# Output of a DFT surrogate (not simulated directly)

monoclinic Ti2ZrCa3O9 in Cm, Cr replacing Ti (CrTi); ML-r²SCAN with HSE06 band edges (remark: further charges may be stable); charge-state transition level (0/-) referenced to the VBM 2.13 eV
monoclinic MoO3 in P21/m, Zr replacing Mo (ZrMo); ML-hybrid DFT (HSE06) (remark: further charges may be stable); charge-state transition level (0/-) referenced to the VBM 1.95 eV
BaF2 in Fm-3m, K on Ba's site; ML-r²SCAN with HSE06 band edges (remark: further charges may be stable); charge-state transition level (0/-) referenced to the VBM 2.40 eV
cubic InCl3 in Pm-3m, interstitial Cl (Cl_{i}); ML-r²SCAN with HSE06 band edges (remark: further charges may be stable); charge-state transition level (0/-) referenced to the VBM 2.06 eV